Estimated by a model fitted to DFT

crystal & space group & system & functional & remark & result \\
\hline
monoclinic HfO2 & P21/c & interstitial Fe next to interstitial N & ML-estimated HSE06 & shallow levels aren't counted & triple acceptor level (3-/2-) above Ev 4.48 eV \\
low quartz (SiO₂) & - & F_O-Kᵢ & surrogate HSE06 & - & complex binding energy (neutral defects, energy released on pairing) 4.34 eV \\